an ML model of the study of adsorption in HSE06+D4 (starting from r²SCAN's structures) predicts that the (11-4) surface of La2V2Ge3 (Pm) has a ΔE_ads of H (HSE06-D4) of -0.99 eV.

ML-DFT-r2SCAN predicts that ordered Ba0.5Ca0.5Al2 (P-3m1) has a G of 34.0 GPa.

ML-DFT-PBEsol gives Zr3SiO8 (P-3c1) a G of 80 GPa.

ML-DFT-r2SCAN gives the (30-1) face of AuPt2Zr2YSb4 (Cc) a VBM depth below vacuum of 4.27 eV.

ML-r²SCAN+rVV10 with HSE06 band edges gives the spinel-structured ZnAl2O4(001)–Ag(001) interface a barrier height ΦBn of 2.33 eV.

ML-DFT-r2SCAN gives the (111) face of VZnHf2 (Fm-3m) a surface energy σ of 2.04 J/m².

an ML model of a dielectric-dependent hybrid+SOC gives β-Al0.75In0.25GaO3/β-Al0.75Ga1.25O3 on β-Al0.75In0.25GaO3(001) (remark: this method failed a lab check) an electron barrier from β-Al0.75In0.25GaO3 into β-Al0.75Ga1.25O3 of 0.19 eV.

ML-DFT-HSE06 gives amorphous Si-Y-La-Ti-O (cation ratio Si:Y:La:Ti = 66:17:10:7) (remark: a learned potential made the glass) an estimated electronic band gap taking tail states into account of 5.03 eV.

ML-r²SCAN+rVV10 predicts that the calcite-structured CaCO3(10−14)–Mo(110) interface (remark: this method failed a lab check) has a work of separation W_sep of 0.86 J/m².

ML-DFT-r2SCAN gives Ir3Ga2Ba6O2F26 (C2/m) (absolute temperature 300 K) an isotopically pure lattice thermal conductivity of 1.19 W m⁻¹ K⁻¹.

ML-r²SCAN with HSE06 band edges predicts that the Li_i defect in tilasite (CaMgAsO4F) (optimal growth conditions for forming the defect) (remark: further charges may be stable) has a defect formation energy with EF halfway between the VBM and CBM of 0.53 eV.

ML-RPBE gives the (010) surface of NbRuGe (Pnma) a RPBE adsorption energy of N of -1.22 eV.

ML-DFT-r2SCAN predicts that a HfW2 contact to F-terminated diamond(111) has a γ_int of -3.24 J/m².

ML-DFT-r2SCAN predicts that Cr3IrO6 (Ia-3) has an estimated Eg of 0.71 eV.

an ML model of the study of a defect (r²SCAN, against HSE06's band edges) predicts that V on Pt's site in Zr3Pt3Sb4 (I-43d) (remark: further charges may be stable) has a ΔHf of the defect at EF = E_VBM + Eg/2 in its most favorable growth limit of 2.22 eV.

ML-DFT-r2SCAN predicts that ZnNb8Ti4Mg3O32 (P-4m2) has an electronic contribution to the dielectric constant of 5.30.

ML-DFT-r2SCAN gives the (10-11) surface of Cs15MgRh8F48 (P312) a surface energy σ of 0.18 J/m².

ML-DFT-r2SCAN gives a neutral Mn vacancy in MnCo20Al2B6 (F-43m) (Mn-rich) a formation energy of 1.45 eV.

ML-DFT-r2SCAN predicts that amorphous Zr-Bi-Al-Si-O (cation ratio Zr:Bi:Al:Si = 55:24:14:7) (remark: a learned potential made the glass) has a static dielectric constant ε0 of 20.9.

ML-DFT-r2SCAN gives Mo2InKO8 (P-3m1) a bulk modulus of 33.8 GPa.

ML-r²SCAN+rVV10 predicts that BaPdSnSb (Cmcm) has an estimated Eg of 0.00 eV.

ML-DFT-r2SCAN gives Na7O2Cl3 (I4/mmm) an effective mass of electrons of 0.42 m0.

ML-r²SCAN+rVV10 with HSE06 band edges predicts that the M′-fergusonite-structured YTaO4(−111)–Pb(001) interface has a barrier height ΦBn of 1.49 eV.

ML-RPBE predicts that the (101) face of Ni9CrGe2 (P4/mmm) has a RPBE adsorption energy of O of -0.57 eV.